Estimates, from a fitted model

# ML-estimated static dielectric constant; ML-estimated formation enthalpy [eV per atom]; ML-estimated band gap [eV]; ML-estimated highest phonon frequency [meV]
C3Ge2N14SSi6 is 6.6 -0.66 4.9 230
DyTiAsO6 is 17 -2.8 3.5 109
MnNa2O4Pt is 10 -1.6 1.6 70.4
Hf0.25Zr0.25Ti0.25Sn0.2Pt0.05O2 is 30 -3.1 3.1 99.2
Nb2S15Sr5Ta2 is 37 -1.7 1.3 53.2
As4B3Na3 is 12 -0.21 1.6 110
BaSr(WS4)2 (I41/a) is 10 -1.2 2.4 60.4
Eu4O7S3Si2 is 13 -3.0 2.4 91.6
Cs5H6Mo8O32V is 9 -2.0 2.8 224
O6PbSbTm is 15 -2.1 2.7 85.5
Bi5Sb3S15 is 69 -0.29 1.3 48.0
CuO6PdSn2 is 12 -1.4 2.1 87.1
EuKN8W2 is 13 -0.42 1.4 143
Ce2CoNaO6 is 19 -2.8 1.8 82.2
KSc(MoO4)2 (Pbcn) is 9 -2.5 3.8 120
Li3Pr6Cr3P2O20 is 16 -3.1 3.2 110
Ge3O9SrTi is 13 -2.5 3.9 116
Na2AlBO4 is 7.1 -2.7 5.3 162
Ag1.84K0.16MoI4O14 is 14 -0.63 3.0 114
Ba2Ca3O15Ta4 is 36 -3.3 4.1 111
CdCo4Nb6O20 is 24 -2.4 2.4 104
rubidium calcium tribromide is 7.4 -2.3 6.5 25.6
Co2B4PdS10 is 9 -0.53 1.6 105
CaK2O12V4 is 9 -2.5 2.9 124
CsAuBr4 (Pnma) is 6.8 -0.9 2.0 31.9
potassium lithium tungstate is 5.7 -2.4 5.3 119
PbSn0.74Ti0.26O3 is 210 -1.9 3.4 95.3
Pr2CoBiO6 (P21/c) is 28 -2.5 1.3 80.6
Ca2O8Te3 (C2/c, monoclinic) is 12 -2.0 4.0 93.0
BaO9SnTi3 is 34 -3.1 3.3 105
CdGe2Mg2O7 is 9 -2.3 4.7 104
BaCa(MoO4)2 is 10 -2.7 4.4 113